Estimates, from a fitted model

In the case of Sr2NiSO6, the room-temperature ML-estimated formation enthalpy is -2.4 eV/atom.

In the case of NaCaH3, the room-temperature ML-estimated formation enthalpy is -0.47 eV/atom.

In the case of Pt₂PdBr₆, the room-temperature ML-estimated formation enthalpy is -0.37 eV/atom.

In the case of IrBe₂, the room-temperature ML-estimated formation enthalpy is -0.47 eV/atom.

In the case of Cs₂O₅, the room-temperature ML-estimated formation enthalpy is -0.9 eV/atom.

In the case of Tb₄Te₃N₂, the room-temperature ML-estimated formation enthalpy is -1.8 eV/atom.